Approximate values from a learned model for possibly hypothetical materials

formula & space group & case & method & remark & result \\
\hline
Sn0.0625Ge0.9375/Mg0.75Cd0.25S heterojunction, (001) orientation, at the in-plane lattice constant of Si0.3125Ge0.6875 & - & - & ML-HSE06 + SOC & this method failed a lab check & valence band offset (Ge0.9375Sn0.0625 relative to Cd0.25Mg0.75S) 2.54 eV \\
GaY3S6 & Cmc2_1, orthorhombic & vanadium on the Ga site & ML-HSE06 hybrid DFT & further charges may be stable & transition level ε(+/0) measured from the VBM 0.85 eV \\
KSi3As3 & Pbam, orthorhombic & Na on the K site, optimal growth conditions for forming the defect & ML-r²SCAN with HSE06 band edges & further charges may be stable & formation energy for EF in the middle of the band gap 0.05 eV \\
Ga2Be3MgSe3S4 & P-1, triclinic & - & ML-r²SCAN+rVV10 & - & E_form -1.02 eV atom⁻¹ \\
La6Sb2Te3S & C2/m, monoclinic & (11-8) face & ML-r²SCAN+rVV10 & - & γ_surf 0.72 J/m^2 \\
monolayer MoSi2N4 on Td-MoTe2 & - & - & ML-r²SCAN+rVV10 with HSE06 band edges & this method failed a lab check & Schottky barrier Φn 1.03 eV \\
BiInPd2Ti2 & I-42d, tetragonal & temperature: 300 & ML-r2SCAN meta-GGA & - & isotopically pure average lattice thermal conductivity at 300 K (r2SCAN, BTE) 7.3 W/m·K \\
interface between titanium monoselenide and gallium phosphide (001) & - & - & ML-r²SCAN with HSE06 band edges & this method failed a lab check & Schottky barrier Φn 1.23 eV \\
amorphous 32.2Al2O3–22P2O5–15.3B2O3–30.5SiO2 (mol%) & - & - & ML-r2SCAN meta-GGA & a learned potential made the glass & static dielectric constant 4.65 \\
TiCo2Si4O12 & P-1, triclinic & - & ML-HSE06 hybrid DFT & - & electronic part of the relative permittivity (εel) 3.07 \\
Sr3InIrO9 & P-421m & - & ML-r²SCANh & - & static relative permittivity 20.8 \\
In2BWN5 & P-1, triclinic & - & ML-r2SCAN meta-GGA & - & K0 120 GPa \\